Estimated by a model fitted to DFT

ML-estimated r²SCAN+rVV10 gives cubic NbC(100) with a 1T'-MoTe2(001) overlayer a work of separation per unit area of 0.85 J m⁻².
ML-estimated r²SCAN+rVV10 gives tetragonal Ta2B(101) with a cubic ScAs(100) overlayer a work of separation per unit area of 2.82 J m⁻².
ML-estimated r²SCAN+rVV10 predicts that Fm-3m Au(100) on I-42d AgGaSe2(103) (remark: this method failed a lab check: work of separation) has a work of separation per unit area of 1.22 J m⁻².
ML-estimated r²SCAN+rVV10 predicts that P4/mmm Ba2Nb5O9(001) on F-43m CuI(110) (remark: this method failed a lab check: work of separation) has a work of separation per unit area of 0.7 J m⁻².
ML-estimated r²SCAN+rVV10 gives trigonal MgBr2(0001) with a rhombohedral Ba3As2O8(0001) overlayer a work of separation per unit area of 0.22 J m⁻².
ML-estimated r²SCAN+rVV10 predicts that L12 VRh3(111) with a rutile IrO2(101) overlayer has a work of separation per unit area of 3.86 J m⁻².
ML-estimated r²SCAN+rVV10 predicts that ε-Cu15Si4(110) with a cubic LaPb3(110) overlayer has a work of separation per unit area of 2.23 J m⁻².
ML-estimated r²SCAN+rVV10 gives cubic CsF(100) with a monoclinic MgV2O6(001) overlayer a work of separation per unit area of 0.23 J m⁻².